ML estimates:

Crystal & Symmetry & System & Functional & Remark & Result \\
\hline
yttrium digermanate (Y$_2$Ge$_2$O$_7$) & P2$_1$/c, No. 14 & bromine-for-oxygen substitution (BrO), in the growth that favours it most & ML-r2SCAN with HSE06 band edges & further charges may be stable & defect formation energy at mid-gap 1.43 eV \\
Mg$_3$Si$_2$NiPt$_3$ & P4mm, No. 99 & - & ML-r2SCAN & - & free-carrier plasma frequency 5.01 eV \\
Nd2YFeCu2Ge3 & Cm & (11-1) surface & ML-r2SCAN & - & workfunction 3.23 eV \\
a-Ta$_{0.7}$Bi$_{0.2}$Ti$_{0.07}$La$_{0.03}$O$_{2.23}$ & - & - & ML-r2SCAN & a learned potential made the glass & static dielectric constant ε$_0$ 22.1 \\
Rh$_4$Ge$_3$P & Pm, No. 6 & - & ML-r2SCAN & - & incompressibility 180 GPa \\
La$_2$RhIrSi$_4$ & I-43m, No. 217 & - & ML-r2SCAN & - & incompressibility 127 GPa \\
Pm-3m FeCo(110) on P63mc AlN(0001)A & - & - & ML-r2SCAN+rVV10 with HSE06 band edges & this method failed a lab check & barrier height Φ$_{Bn}$ 3.04 eV \\
tetragonal ZnB₂S₄ & P4/mbm & - & ML-r2SCAN & - & isotope-pure κ$_{ph}$ at room temperature, averaged over directions (BTE, r2SCAN) 15.7 W m⁻¹ K⁻¹ \\